Estimates, from a fitted model

# ML-estimated band gap [electron volts]; ML-estimated Debye temperature θ_D [K]; ML-estimated temperature of fusion [K]; ML-estimated bulk modulus [GPa]; ML-estimated shear modulus [GPa]
SrTi0.8Hf0.2O3 3.28 497 2196 164 104
Ba1.6Sr0.4NiTeO6 3.33 362 1842 103 47.4
LaRbSiSe4 (P2_1, no. 4) 2.96 177 1266 22.0 12.6
MgBrCl 6.64 228 935 22.5 12.3
SrHf0.72Ti0.28O3 (Pm-3m, no. 221) 3.85 489 2642 158 104
BaZrS0.4Se2.6 1.29 229 1680 60 29.2
Ag3TiLiS4 2.07 212 1112 41.0 13.2
Ti2Gd2Se2O5 1.17 347 1875 106 52